crystal & space group & case & method & remark & result \\
\hline
Fm-3m Co(111)/Fm-3m Li$_{2}$Se(111) & - & - & ML-r²SCAN+rVV10 with HSE06 band edges & this method failed a lab check & Schottky barrier Φ$_{n}$ 1.40 eV \\
amorphous Ni$_{0.6}$Bi$_{0.36}$Al$_{0.04}$ & - & - & ML-DFT-r2SCAN & a learned potential made the glass & gravimetric density 10.03 g/cm3 \\
tetragonal AlFe$_{15}$ & P4/mmm & - & ML-DFT-r2SCAN & - & E$_{f}$ -0.04 eV per atom \\
rhombohedral In$_{6}$Zr$_{9}$Se$_{13}$ & R3m & - & ML-DFT-r2SCAN & - & E$_{f}$ -1.19 eV per atom \\
Cd2SnP2 & P21/c & - & ML-DFT-HSE06 & - & estimated E$_{g}$ 0.70 eV \\
HfH2 on AlGaN2(0001) & - & - & ML-r²SCAN with HSE06 band edges & this method failed a lab check & Schottky barrier Φ$_{n}$ 1.18 eV \\
monoclinic Fr$_{2}$SiTe$_{3}$ & C2 & - & ML-r²SCAN+rVV10 & - & electron effective mass m* 0.95 m₀ \\
Ag3Li3Sb2 & Cmce & - & ML-DFT-r2SCAN & - & estimated E$_{g}$ 0.00 eV \\
VPd3 on ZnO(000-1) & - & - & ML-r²SCAN with HSE06 band edges & this method failed a lab check & Schottky barrier Φ$_{n}$ 0.30 eV \\
Sn(BF4)F & Cc & - & ML-r²SCAN+rVV10 & - & estimated E$_{g}$ 5.06 eV \\
amorphous SiScO$_{x}$N$_{y}$ (Si:Sc = 81:19, O:N = 65:35) & - & - & ML-DFT-r2SCAN & a learned potential made the glass & estimated bandgap with tail states 3.16 eV \\
Sc2AlCrO6 & R3 & - & ML-DFT-r2SCAN & - & E$_{f}$ -3.33 eV per atom \\
monolayer Bi$_{2}$Se$_{3}$ supported on Cu(111) & - & - & ML-r²SCAN+rVV10 & - & work of separation without relaxation 1.09 J m-2 \\
Sr2MgWO6 & I4/m & Ta on W's site & ML-r²SCAN with HSE06 band edges & further charges may be stable & ε(-1/0) − E$_{v}$ 0.96 eV \\
amorphous Al$_{0.57}$Ca$_{0.28}$Si$_{0.15}$O$_{1.435}$ & - & - & ML-r²SCAN with HSE06's shift & a learned potential made the glass; this method failed a lab check & estimated optical band gap E$_{g}$ from the Tauc plot 5.79 eV \\
Ba2Pd3Pt & R-3m & - & ML-DFT-r2SCAN & - & estimated E$_{g}$ 0.00 eV \\
tetragonal HfPt$_{4}$ & P4/m & - & ML-DFT-r2SCAN & - & estimated E$_{g}$ 0.00 eV \\
tetragonal Al$_{3}$Nb$_{4}$ & I4/mmm & neutral aluminum vacancy defect (VAl), μ_Al at the Al-rich limit & ML-DFT-r2SCAN & - & formation enthalpy 2.34 eV \\
tetragonal SrLa$_{2}$Se$_{4}$(100) surface & I-42d & from the bulk band edges & ML-DFT-HSE06 & - & IP 4.94 eV \\
BaIn2NiTeSe4 & P-3m1 & at 300 K & ML-r²SCAN+rVV10 & - & isotopically pure lattice thermal conductivity 1.71 W/(m·K) \\
rhombohedral CoTe(BO$_{3}$)$_{2}$ & R-3 & - & ML-r²SCAN+U & without LO-TO splitting & highest optical phonon frequency at Γ 1281 cm^-1 \\
orthorhombic ZnScLuAs$_{2}$Se & Imm2 & - & ML-DFT-HSE06 & - & estimated E$_{g}$ 0.63 eV \\
MgGa2O4 & Cm & - & ML-DFT-r2SCAN & - & electron effective mass m* 0.30 m₀ \\
rhombohedral BaYSi$_{2}$Ag$_{4}$Pd & R3m & silver–silicon anti-site defect pair, charge: 0 & ML-DFT-r2SCAN & - & energy cost of swapping two nearby atoms 0.05 eV \\